ML estimates for possibly hypothetical materials (not first-principles results)

La2Au3Cu2 (#65) | ML-r2SCAN | density 10.9 g cm⁻³
Mn3Te (Pm-3m) | ML-r2SCAN | density 6.87 g cm⁻³
IrAu2NF7 (#11) | ML-r²SCAN+rVV10 | density 7.70 g cm⁻³
Sc2GeSe4 (#227) | ML-r²SCAN+rVV10 | density 4.46 g cm⁻³